Properties predicted by machine learning for known or invented materials (not first-principles results).

Compound; Space group; Functional; Remark; Result
Sr5Ba3Te8; R-3m; ML-r²SCAN+rVV10; -; vibrational free energy (298 K) -67 meV/atom
ZrB12 on a Si (100) substrate; -; ML-r²SCAN with HSE06 band edges; this method failed a lab check; hole barrier 0.71 eV